{"formula": "Bi6 Cu3 Ge5 S15 Te3 Zr3", "sg": "#139", "xc": "ML-r2SCAN+rVV10", "D(E_F) [per eV per atom]": 0.188}
{"formula": "Zn4Ge3Te4PdO24", "sg": "P21/c", "xc": "ML-r2SCAN", "hole polaron binding energy [meV]": 273}
{"formula": "Ni1 Sc9 Zn2", "sg": "#194", "xc": "ML-r2SCAN", "imaginary part of the dielectric constant due to interband transitions at 1.25 eV": 29.9}
{"formula": "ScAl2MoO6", "sg": "P-3m1", "xc": "ML-r2SCAN+U and HSE06", "total intensity of the IR-active modes [km/mol]": 8484}
{"formula": "AlMg3Ag2", "sg": "Fd-3m", "xc": "ML-r2SCAN", "L*": 90.2}
{"formula": "C11H17N3O4Cr", "sg": "#2", "xc": "ML-r2SCAN + SOC", "valence-band spin-splitting constant [eV Å]": 0.0000}
{"formula": "Al3 Au1 Hf2", "sg": "#166", "xc": "ML-r2SCAN", "bulk modulus of elasticity [GPa]": 141}
{"formula": "SrH3CoNa3O7P2", "sg": "P21/m", "xc": "ML-r2SCAN+rVV10 shifted to the HSE06 gap", "optical absorption coefficient for vertical transitions at a wavelength of 589 nm [per μm]": 0.0}